Machine-learning estimates, not calculations

At the ML-predicted HSE06 level, a B atom occupying a Hf site paired with a Na_Hf substitution in hafnon, HfSiO4 (remark: shallow levels aren't counted) shows a ε(+1/0) measured down from the conduction band edge of 6.63 eV.

At the ML-predicted HSE06 level, an extra, interstitial Be atom beside substitutional O on the F sublattice in α-CaF2 (remark: shallow levels aren't counted) shows a +2/+1 charge-state transition energy above the VBM of 1.93 eV.

According to estimated HSE06, Al on Zn's site next to interstitial Ni in wurtzite ZnO has a binding energy (positive if they attract) (Al_Zn(+1) + Ni_i(+2) → Al_Zn–Ni_i(+3)) of -1.28 eV.

At the ML-HSE06 level, a nearest-neighbor pair of a Cu_i interstitial and Na in place of one Si atom in alpha-quartz SiO2 [P3221] shows a binding energy of the 0 complex of 3.19 eV.